To the reader: each result here is what a machine-learned model estimates the named functional would give, not a calculation or measurement. Some random noise has been added.

Here the binding energy for Ru substituting for Ga and Se substituting for Sb in adjacent positions in the GaSb lattice (remark: all defects neutral) is given by ML-HSE06 as 0.48 eV.
For a system consisting of a pair of adjacent defects in AlAs comprising the Li_i defect and Sn substituting for Al, the ML-HSE06 defect-pair binding energy (all species neutral, positive for attraction) is 0.6 eV.
The short answer is that the ML-HSE06 neutral-pair binding energy (positive when the pair is more stable than its separate neutral parts) for the Mn interstitial and a single vanadium interstitial side by side in CaF2 (Fm-3m) is about 1.4 eV.
For substitutional P on the W site and P substituting for S in adjacent positions in the monolayer WS2 lattice (remark: all defects neutral), ML-HSE06 gives the pairwise binding energy as about 0.9 eV.
Entry for the Co interstitial and one Cu atom in place of a host Zr atom on neighbouring sites in zircon, ZrSiO4 (remark: all defects neutral): ML-HSE06 binding energy = about 6.88 eV.
In the case of a complex of a single C atom replacing O and one C atom in an interstitial position at nearest-neighbour separation in TiO2 (P42/mnm), the binding energy (drop in energy from two distant neutral defects to one neutral pair) from ML-HSE06 is 2.00 eV.
The entry for the Zr_i defect and the Al interstitial on neighbouring sites in Si3N4 records the ML-HSE06 pair binding energy (neutral charge states, negative if unbound) as 1.62 eV.
